These calculated values have been blurred a little, so none is exact.

At the approximate hybrid DFT (HSE06) level, the charge-state transition level (2-/0) under the CBM for Si on B's site next to Si on B's site in h-BN (P63/mmc) (remark: Si_B–Si_B(-2) has rearranged away from the named sites) is about 0.75 eV.
Within the approximate hybrid DFT (HSE06) approximation, the charge-state transition level (+/2+) under the CBM for the F$_{\mathrm{O}}$-Sr$_{\mathrm{Hf}}$ associate in ferroelectric orthorhombic hafnium(IV) oxide (remark: the host may rearrange around F_O–Sr_Hf(+2); the host may rearrange around F_O–Sr_Hf(+1)) takes the value 5.9 eV.
In the approximate hybrid DFT (HSE06) description of the B$_{\mathrm{Si}}$-B$_{\mathrm{Si}}$ associate in 4H-carborundum, the charge-state transition level (-/0) under the CBM is about 2.0 eV.
For the charge-state transition level (2-/0) under the CBM for La on Hf's site next to Sc on Hf's site in HfO2 (Pca21) (remark: the host may rearrange around La_Hf–Sc_Hf(0)), the approximate hybrid DFT (HSE06) value is 5.4 eV.
The approximate hybrid DFT (HSE06) functional places the charge-state transition level (0/+) under the CBM for La on Hf's site next to N on O's site in HfSiO4 (I41/amd) (remark: La_Hf–N_O(+1) has rearranged away from the named sites; the host may rearrange around La_Hf–N_O(+1)) at about 5.53 eV.
In this work, the charge-state transition level (2-/-) under the CBM for the V$_{\mathrm{O}}$-V$_{\mathrm{O}}$ associate in hexagonal germanium(IV) oxide (remark: at or just beyond a band edge in HSE06) at the approximate hybrid DFT (HSE06) level is about 0.2 eV.
For the N$_{\mathrm{O}}$-Si$_{\mathrm{Y}}$ associate in cubic yttrium sesquioxide, the charge-state transition level (2-/0) under the CBM expected from approximate hybrid DFT (HSE06) is about 1.02 eV.
According to approximate hybrid DFT (HSE06), the charge-state transition level (-/0) under the CBM for the Y$_{\mathrm{Al}}$-Y$_{\mathrm{Al}}$ associate in wurtzite aluminium nitride equals -0.45 eV.
Result for As on N's site next to Ca on Ga's site in wurtzite GaN (P63mc) (remark: As_N–Ca_Ga can rearrange into a lower defect), approximate hybrid DFT (HSE06) level, charge-state transition level (-/0) under the CBM: about 1.83 eV.
The short answer is that the approximate hybrid DFT (HSE06) charge-state transition level (2+/3+) under the CBM for the La$_{\mathrm{Al}}$-V$_{\mathrm{O}}$ associate in alpha-aluminum(III) oxide (R$\bar{3}$c, #167) (remark: a lower state of La_Al–v_O(+3) may be missing) is 8.3 eV.
